Estimates, from a fitted model

Columns: ML-estimated band-gap energy [electron volts]; ML-estimated static dielectric constant
Ag3As0.26In0.74S3: 1.73, 15
SrGe0.2Si0.8N2: 4.03, 14
In0.96Ga0.04N: 0.99, 13
KScW3O11: 3.67, 16
YbAl7Cd3Ag2Se16: 2.11, 9
TaOI (Pnma): 1.32, 12
NiO0.32S0.68 (P63mc): 0.88, 13
Li6Mg3Ge4S14: 3.36, 7.9
Cu2GeSe0.51S2.49: 1.54, 13
Eu2MnSi2S6O: 2.54, 9
NiI1.9Br0.1: 2.05, 6.7
AgRhO1.62S0.38: 1.32, 14
ordered BiEu2Ge1.5Sn0.5Se7: 1.38, 19
Mg2P (P4/nmm): 1.19, 17
Ce0.81Sm0.19O1.9: 3.16, 23
Cr2NiO6Sb: 2.35, 14